Surrogate-model predictions

wurtzite AlN, C in interstitial configuration [0]; ML-predicted r2SCAN; migration enthalpy 1.72 eV
zinc-blende ZnS, Al on Zn's site next to interstitial C; ML-predicted HSE06 (remark: shallow levels aren't counted); transition level above valence band (+2/+1) 0.49 eV
wurtzite ZnO (P63mc), Ca on the Zn sublattice paired with the N_i defect at nearest-neighbour distance; surrogate HSE06 (remark: shallow levels aren't counted); ε(0/-1) − E_V 1.79 eV
monoclinic ZrO2, C_O-In_Zr pair; ML-predicted HSE06 (remark: shallow levels aren't counted); +1/0 ionization level above the VBM 3.21 eV
GaP (F-43m), interstitial Ca diffusion, zinc-blende, charge +2; surrogate r2SCAN; migration barrier 1.46 eV
LaAlO3 (R-3c), +2 state of Be in interstitial configuration, rhombohedral; ML-r2SCAN; long-range migration barrier 1.34 eV
alpha-quartz SiO2, complex of the As-on-O substitution and Se occupying one O site at nearest-neighbour separation; surrogate HSE06; binding energy (positive if they attract) (between neutral defects) 0.69 eV
Hf0.5Zr0.5O2 in hafnia's polar orthorhombic form, with Hf and Zr in alternate (001) planes, F on O's site next to Re on Zr's site; ML-estimated HSE06; fixed-charge binding energy (q = +4) -0.5 eV
TaC (Fm-3m), Al on the C site paired with a C vacancy, rock-salt; ML-estimated r2SCAN; kinetic barrier to long-range diffusion 4.19 eV
hexagonal GaN, Cl_i defect immediately neighbouring the N monovacancy; surrogate HSE06 (remark: shallow levels aren't counted); +2/+1 thermodynamic level (from VBM) 1.65 eV
TiO2 (I41/amd), interstitial Ta in the +5 charge state, anatase; ML-r2SCAN; kinetic barrier to long-range diffusion 2.26 eV
2H-WSe2, Mg_W-Mg_W pair; ML-HSE06; binding energy (positive if they attract) (Mg_W(-1) + Mg_W(-1) → Mg_W–Mg_W(-2)) 0.87 eV
h-BN (P63/mmc), extra, interstitial Ni atom beside B replacing a N atom; surrogate HSE06; complex binding energy, B_N(-1) + Ni_i(0) → B_N–Ni_i(-1) 2.06 eV
theta-Al2O3, S_O-Zn_Al pair; surrogate HSE06; E_B (neutral) 1.53 eV
AlAs, mobile interstitial Sb, q = -1, zinc-blende; estimated r2SCAN; hopping barrier for long-range diffusion 0.89 eV
3C-SiC, As_C substitutional defect and an interstitial Mn atom on neighbouring sites; ML-estimated HSE06 (remark: shallow levels aren't counted); transition level below conduction band (+3/+2) 1.76 eV
c-In2O3, nearest-neighbor pair of Te substituting for O and a Si atom occupying an In site; ML-estimated HSE06 (remark: shallow levels aren't counted); transition level below conduction band (+7/+5) 2.22 eV
hexagonal GeO2, Cd_Ge-F_O complex; ML-HSE06 (remark: shallow levels aren't counted); transition level above valence band (+1/0) 1.09 eV
zinc-blende SiGe, Au atom occupying a Ge site next to Cr substituting for Ge, an ordered alloy; estimated HSE06 (remark: shallow levels aren't counted); transition level above valence band (0/-1) 0.43 eV
monoclinic HfO2, Na atom occupying a Hf site beside substitutional Be on the Hf sublattice; ML-HSE06 (remark: shallow levels aren't counted); -2/-3 charge-state transition energy above the VBM 1.8 eV
2H-MoS2 (P63/mmc), Na at an interstitial site directly beside one C atom in an interstitial position; surrogate HSE06; binding energy with the Fermi level at the valence band's top -0.48 eV
ZnSe (F-43m), As interstitial with charge 0, zinc-blende; estimated HSE06; migration barrier 0.54 eV
2H-WS2 (P63/mmc), complex of La substituting for W and O at a S site; ML-estimated HSE06; fixed-charge binding energy (q = 0) 1.02 eV
La2O3 (P-3m1), Cl hopping via vacancies, hexagonal, on O's site, paired with a vacancy of O, charge +3; ML-r2SCAN; rate-limiting migration barrier 1.39 eV